Estimates for ideal, clean interfaces

* I4/mmm Gd2BiO2(001) on P-421c Pd4Se(100): ML-predicted r2SCAN+rVV10 ideal work of separation (W_sep) 3.5 J/m^2
* cubic Fe (100) grown on TaN (11-20) (P-6m2): ML-predicted r2SCAN+rVV10 ideal work of separation (W_sep) 4.2 J/m^2
* fcc Co (110) grown on tetragonal V8N (110): ML-predicted r2SCAN+rVV10 ideal work of separation (W_sep) 5.1 J/m^2
* SiO2 (100) (P41212) grown on zinc-blende AlSb (110): ML-predicted r2SCAN+rVV10 ideal work of separation (W_sep) 1.8 J/m^2